Predictions of a model fitted to DFT for known or invented materials (not first-principles results)

We ran ML-r²SCAN with HSE06's shift on a-(SiO2)0.83(HfO2)0.17 (remark: a learned potential made the glass; this method failed a lab check) and found that its predicted E_Tauc is 6.50 eV.